- AcNbO$_4$ (space group C2, no. 5): ML-r2SCAN meta-GGA electronic permittivity 4.23